Estimates from a network trained on simulations for real and hypothetical materials (not calculations).

With ML-DFT-HSE06, we obtain for TlCaSeBr (R3m) a predicted bandgap of 3.1 eV.